| crystal | symmetry | system | method | remark | result |
|---|---|---|---|---|---|
| cubic Fe(111) contact on cubic NaF(100) | - | - | ML-r²SCAN+rVV10 with HSE06 band edges | this method failed a lab check | electron barrier 2.55 eV |
| antiperovskite Sm₃TlC | - | - | ML-r²SCAN+rVV10 | - | shear modulus 60 GPa |
| CuPuNS | R-3m, no. 166 | - | ML-DFT-r2SCAN | without LO-TO splitting | highest zone-center phonon frequency 523 cm⁻¹ |
| MgAl₂Si₆O₁₆ | P1, no. 1 | - | ML-r²SCAN, quasi-harmonic to first order | - | mean linear thermal expansion at 300 K by r2SCAN 3.8 10⁻⁶/K |
| glassy Al₀.₇₁Mg₀.₁₈Si₀.₁₁O₁.₄₆₅ | - | - | ML-DFT-HSE06 | a learned potential made the glass | predicted gap with tail states 5.12 eV |
| AcLaOTe₂ | P4/nmm, no. 129 | - | ML-optB86b-vdW | - | formation energy -2.41 eV per atom |
| Sc4ZnAl3 | Im-3m | - | ML-DFT-r2SCAN | - | shear modulus 50 GPa |
| Tm₅Bi₃(001) surface | Pnma, no. 62 | - | an ML model of the study of adsorption in HSE06 (starting from r²SCAN's structures) | - | adsorption energy of H by HSE06 -1.22 eV |
| Sr₂Pd₄GeAs₃(100) surface | P-4m2, no. 115 | - | ML-DFT-r2SCAN | - | surface energy 0.80 J/m² |
| cubic SrO(100)/hexagonal CaAgAs(10-10) interface, coincidence cell 2 | - | - | ML-r²SCAN+rVV10 with HSE06 band edges | - | valence offset (film less substrate) -3.22 eV |
| LiZr₂S₄ | Fd-3m, no. 227 | - | ML-r²SCAN+rVV10 | - | shear modulus 24.5 GPa |
| Ga₀.₇₅Al₀.₂₅N/In₀.₁₈₇₅Al₀.₆₂₅Ga₀.₁₈₇₅N heterojunction, (0001) orientation, at the in-plane lattice constant of GaN | - | - | ML-HSE06 with spin–orbit coupling | this method failed a lab check | electron barrier from the first layer into the second -0.13 eV |
| Th₆Ba₂Te | C2/m, no. 12 | - | ML-DFT-r2SCAN | - | predicted band gap 0.00 eV |
| orthorhombic GdGaO₃(100)/orthorhombic LiC(011) interface | - | - | ML-r²SCAN+rVV10 with HSE06 band edges | 4f levels left out | valence offset (film less substrate) -0.63 eV |
| ScB2C2 | P4/mbm | (211) surface | ML-DFT-PBEsol | - | work function 3.32 eV |
| Ir₂HfSi | Cmcm, no. 63 | - | ML-DFT-r2SCAN | - | shear modulus 99 GPa |